Estimates, from a fitted model

# ML-estimated elastic modulus [GPa]; ML-estimated highest phonon frequency [cm-1]; ML-estimated melting temperature [K]
Ti₀.₁V₀.₉C 459 733 2700
Lu3TaO7 (Fm-3m) 220 891 2600
Be1.96Cd0.04SnSiP4 141 617 1600
S₃Yb 65 477 1300
NbP₂ 280 453 1900
Ti₀.₉Al₀.₁N 452 640 2800
DyFe₂.₃Sn₀.₇ 131 275 1500
CrHo12 58 160 1300